SnSiC2 (P-4m2), (112) slab
functional: ML-DFT (r2SCAN)
valence band maximum below the vacuum level: 5.27 eV

Ca2Cu3Be4In3 (Cmmm)
functional: ML-DFT (r2SCAN)
modulus of elasticity in shear: 49 GPa

NiSi2(110)/monolayer WS2 junction
functional: ML-r2SCAN+rVV10
Wad (unrelaxed): 0.36 J/m2

ZrB12/ZnO(10-10) Schottky junction
functional: ML-DFT (r2SCAN)
energy per unit interface area: 0.41 J/m2

a-Ge–Te–Se (21 at.% Ge, 5 at.% Te and 74 at.% Se)
functional: ML-r2SCAN+rVV10
remark: a learned potential made the glass
energy of formation ΔEf: -0.09 eV per atom

Cr (Im-3m), dilute Hf solute
functional: ML-DFT (r2SCAN)
solution energy relative to the elemental solute: 1.44 eV

KAgUSe3 (R3m)
functional: ML-r2SCAN+rVV10 and HSE06
ε∞: 5.83

a-ZrO2 covered by Sr3Sb
functional: ML-DFT (r2SCAN)
remark: a learned potential made the glass
W_sep (unrelaxed): 2.89 J/m2

Cd3Te2S (Cmc21)
functional: ML-r2SCAN+rVV10
estimated electronic band gap: 1.23 eV

Li6CaTi2Bi (Immm)
functional: ML-DFT (r2SCAN)
estimated electronic band gap: 0.00 eV

C3H10N2O3 (P21/c)
functional: ML-r2SCAN+rVV10
B0: 18.4 GPa

RbAs (Cc)
functional: ML-hybrid DFT (HSE06)
estimated electronic band gap: 1.18 eV

AlAs0.25P0.75/MgS on GaAs(110)
functional: ML-HSE06 + spin-orbit coupling
remark: this method failed a lab check
valence band discontinuity ΔEv (positive if higher in the first layer): 2.10 eV

a-Ge–As–Te–Se (21 at.% Ge, 24 at.% As, 38 at.% Te and 17 at.% Se)
functional: an ML model of a learned potential
dens.: 4.90 g/cc

Gd2TeSe2 (P-1), Se migration by the vacancy mechanism, charge: 2, path: the easiest
functional: ML-r2SCAN+rVV10 on a learned potential's paths
migration energy barrier: 1.47 eV

amorphous Si44Al38Mg18 oxide
functional: ML-DFT (r2SCAN)
remark: a learned potential made the glass
per-atom formation energy: -2.99 eV per atom

LaLuO3/Ba0.5Sr0.5ZrO3 on SrZrO3(001)
functional: an ML model of a dielectric-dependent hybrid + spin-orbit coupling
remark: this method failed a lab check
valence band discontinuity ΔEv (positive if higher in the first layer): 0.77 eV

a-B0.6Hf0.4O1.46N0.16/GaAs gate stack
functional: ML-r2SCAN with hybrid band edges
remark: a learned potential made the glass; this method failed a lab check
conduction-band offset ΔEc (barrier for electrons): 2.68 eV

MoPb2W3O16 (P-31c), Cl on O's site
functional: ML-hybrid DFT (HSE06)
remark: further charges may be stable
(+1/0) donor level above the valence band: 2.62 eV

NbPt7Sb2P2 (I4/mmm)
functional: ML-DFT (r2SCAN)
estimated electronic band gap: 0.00 eV

K2Sr14Ge3Te9 (P1)
functional: ML-hybrid DFT (HSE06)
estimated electronic band gap: 1.38 eV

In3Mn on amorphous Al2O3
functional: ML-DFT (r2SCAN)
remark: a learned potential made the glass
W_sep (unrelaxed): 0.42 J/m2

a-Sb–S (11 at.% Sb and 89 at.% S)
functional: ML-r2SCAN+rVV10
remark: a learned potential made the glass
elastic modulus: 11.6 GPa

film of pyrite CoS2(100) on double perovskite Ca3WO6(001)
functional: ML-r2SCAN+rVV10
remark: this method failed a lab check
W_sep: 1.02 J/m2

In0.0625Al0.5Ga0.4375As0.1875Sb0.8125/AlAs1−xSbx (x = 0.9375) heterostructure, (001) orientation, at the in-plane lattice constant of InP
functional: ML-HSE06 + spin-orbit coupling
remark: this method failed a lab check
valence band discontinuity ΔEv (positive if higher in the first layer): 0.16 eV

amorphous Sn81Al10Ga9 oxide
functional: ML-r2SCAN+rVV10
remark: a learned potential made the glass
energy of formation ΔEf: -1.87 eV per atom

In2Ag2Cu2TaVTe8 (P1)
functional: ML-DFT (r2SCAN)
optical dielectric constant calculated with r2SCAN: 10.5

Cr4As2O17 (P-1)
functional: ML-DFT (r2SCAN)
modulus of elasticity in shear: 16.5 GPa

Li3HgI3 (C2/m)
functional: ML-DFT (r2SCAN)
optical dielectric constant calculated with r2SCAN: 3.51

a-In-Sn-Zn-O (cation ratio In:Sn:Zn = 77:12:11)
functional: ML-DFT (r2SCAN)
remark: a learned potential made the glass
ε(0): 15.9

Sc(0001) on SiC(11−20) (4H structure)
functional: ML-r2SCAN+rVV10
remark: this method failed a lab check
W_sep: 3.96 J/m2

Ca6HfO8 (Fm-3m), O vacancy, in the growth that favours it most
functional: ML-r2SCAN with HSE06 band edges
remark: further charges may be stable
defect formation energy at mid-gap: -0.11 eV